CaLaY2Co (P4/mmm) by ML-DFT-r2SCAN -> unscreened plasma frequency 2.70 eV
Sc6As2P3S (C2/m) by ML-DFT-r2SCAN -> unscreened plasma frequency 3.50 eV
Mn₆InCu₃Pt₅Au₈ (P4mm, no. 99) by ML-DFT-r2SCAN -> unscreened plasma frequency 4.83 eV
La₅HfGa₃Sn₄Pd₁₀ (P3m1, no. 156) by ML-DFT-r2SCAN -> unscreened plasma frequency 3.21 eV
BaWC2 (Pnma) by ML-DFT-r2SCAN -> unscreened plasma frequency 2.40 eV
Sc4TeSnSe2 (P2/m) by ML-r²SCAN+rVV10 -> unscreened plasma frequency 3.52 eV
Ac₆LuNiC₁₀ (Immm, no. 71) by ML-DFT-r2SCAN -> unscreened plasma frequency 2.31 eV
ScZr₂Rh₃ (R3m, no. 160) by ML-DFT-r2SCAN -> unscreened plasma frequency 4.21 eV